Within ML-r²SCAN, SrPt2S4 (P21/m, #11) is found to have a shear modulus of 23.6 GPa. Within ML-r²SCAN, ReAg4P2 (I4/mmm) is found to have a shear modulus of 30.6 GPa.